Surrogate-model predictions

baddeleyite-type HfO2, Na–N defect pair (Na_i–N_i); ML-DFT-HSE06 (remark: shallow levels aren't counted); ε(3+/4+) − E_v 0.92 eV
m-ZrO2, Be–B defect pair (Be_i–B_Zr); estimated DFT-HSE06 (remark: shallow levels aren't counted); ε(+/2+) − E_v 0.48 eV